{"formula": "Rb2CaHgBiAs", "sg": "Pmc2_1", "xc": "ML-r2SCAN+rVV10", "total magnetic moment per atom [Bohr magnetons per atom]": 0.000}
{"formula": "HfS2(0001) [P-3m1]/GaSe(0001) [P-6m2] interface, lattice match 2", "xc": "ML-r2SCAN+rVV10 with HSE06 band edges", "conduction band offset (HfS2 relative to GaSe) [eV]": -1.24}
{"formula": "BaAg2SiS4", "sg": "I222", "xc": "ML-DFT-HSE06", "refractive index": 2.30}
{"formula": "Sc6Ag5Ir", "sg": "Immm", "xc": "ML-DFT-r2SCAN", "sound velocity v_T (shear mode) [km s⁻¹]": 2.19}
{"formula": "Cs2RbCrBr6", "sg": "Fm-3m", "xc": "ML-r2SCAN+U+rVV10 shifted to the HSE06 gap", "ideal solar cell efficiency for a 0.5 μm thick absorber with direct absorption only [%]": 1.0}
{"formula": "MgBe2S3", "sg": "Cc", "xc": "ML-DFT-r2SCAN", "largest piezoelectric shear constant d [pC/N]": 2.28}
{"formula": "Na3PSeS3", "sg": "R3c", "case": "at a temperature of 300 K", "xc": "ML-r2SCAN+rVV10", "median speed of heat-carrying phonons [km s⁻¹]": 1.82}
{"formula": "LuU4O4S5", "sg": "I4/mmm", "xc": "ML-DFT-r2SCAN", "stiffness coefficient c66 [GPa]": 84.4}
{"formula": "Sr3La9Zn3CuAg6", "sg": "Cmmm", "xc": "ML-DFT-r2SCAN", "real part ε_1 of the complex permittivity for 633 nm light": -7.5}
{"formula": "TcCl4", "sg": "P-1", "xc": "ML-r2SCAN+U+rVV10 and HSE06", "max. polar LO freq. [1/cm]": 412}
{"formula": "Zr6PtPb2", "sg": "P-62m", "xc": "ML-DFT-r2SCAN", "T_vis of a 10 nm film [%]": 24.8}
{"formula": "V18SiP2Pb3", "sg": "C2/m", "xc": "ML-DFT-r2SCAN", "imaginary relative permittivity (2nk) at 633 nm": 28.6}
{"formula": "LiYI4", "sg": "P2/c", "xc": "ML-r2SCAN shifted to the HSE06 gap", "lowest photon energy with direct absorption coefficient α_dir ≥ 10 μm⁻¹ [eV]": 4.30}
{"formula": "Ti2SiSn2GeO12", "sg": "P-1", "xc": "ML-DFT-r2SCAN", "estimated hydrostatic deformation potential of the lowest direct gap (dE/d ln V) [eV]": -3.73}
{"formula": "Mg6Fe3NiPd20", "sg": "P4/mmm", "xc": "ML-DFT-r2SCAN", "degree of transport spin polarisation [%]": 48}
{"formula": "HgZnSe2", "sg": "P-4m2", "xc": "ML-DFT-r2SCAN", "largest electromechanical coupling k_t² [%]": 0.93}
{"formula": "C12H12Br4F2S4", "sg": "C2/c", "xc": "ML-r2SCAN+rVV10", "electron DOS effective mass [m₀]": 4.4}
{"formula": "HgInAsS", "sg": "P-4m2", "xc": "ML-r2SCAN+rVV10", "crystal density [g cm⁻³]": 6.50}
{"formula": "Li4OsH6", "sg": "R-3c", "xc": "ML-DFT-r2SCAN", "vibrational Helmholtz free energy at 298 K [meV/atom]": 116}
{"formula": "RbZnPO4", "sg": "P21", "xc": "ML-DFT-r2SCAN", "abs(d_h) [pC/N]": 1.51}
{"formula": "CoPS", "sg": "Pmn2_1", "case": "chlorine substitutional on sulfur (ClS)", "xc": "ML-r2SCAN with HSE06 band edges", "remark": "further charges may be stable", "(+/0) level's depth below the conduction band minimum [eV]": 0.12}
{"formula": "Na2YBiSe4", "sg": "P2/m", "xc": "ML-r2SCAN shifted to the HSE06 gap with spin–orbit coupling", "ideal solar cell efficiency for a 0.5 μm thick absorber with direct absorption only [%]": 18.6}
{"formula": "CaSc2Al4N2", "sg": "I4_1/amd", "xc": "ML-DFT-r2SCAN", "total magnetic moment per atom [Bohr magnetons per atom]": 0.000}
{"formula": "Cu8Ru8O31", "sg": "P4/mmm", "xc": "ML-DFT-r2SCAN", "mean atomic volume [Å^3/atom]": 10.6}